Estimates for ideal, clean interfaces

formula & functional & remark & ideal work of separation [J/m2] \\
\hline
hexagonal WC (10-10)/monoclinic Pt3Si (110) & ML-predicted r2SCAN+rVV10 & - & 3.51 \\
Zr (0001) coating on HfO2 (001) (tetragonal zirconia structure) & ML-predicted r2SCAN+rVV10 & this method failed a lab check: a work of adhesion's change between two substrates & 2.42 \\
Pnma TiB(101) on Cmcm TaB(010) & ML-predicted r2SCAN+rVV10 & - & 5.2 \\
tetragonal TaAs (101)/hexagonal Ti2GaC (10-10) & ML-predicted r2SCAN+rVV10 & - & 1.88 \\
α-Ta (111)/cubic SnTe (111) & ML-predicted r2SCAN+rVV10 & this method failed a lab check: work of separation & 2.95 \\
cubic Fe (110)/orthorhombic Ag3Sn (100) & ML-predicted r2SCAN+rVV10 & - & 2.78 \\
tetragonal MoO2 (001)/orthorhombic Bi2GeO5 (100) & ML-predicted r2SCAN+rVV10 & this method failed a lab check: work of separation & 1.67 \\
Pnna GeAsSe(001) on I41/a CaMoO4(001) & ML-predicted r2SCAN+rVV10 & - & 0.35 \\